At the ML-DFT-r2SCAN level, In<sub>3</sub>PtSr<sub>3</sub> (C2/m) shows a plasma frequency of 2.97 eV.